Ca2Sc2AlGa11 (space group R-3m) was studied in ML-r2SCAN, where its plasma frequency equals 4.5 eV. Within ML-r2SCAN+rVV10, La6Sn2BiSe3 (space group C2/m) is found to have a plasma frequency of 2.5 eV. Within ML-r2SCAN, YRhCuSi2 (space group P31m) is found to have a plasma frequency of 5.0 eV. Er3Ta2Ni5B4S12 (space group I4/mmm) was studied in ML-r2SCAN, where its plasma frequency equals 1.6 eV.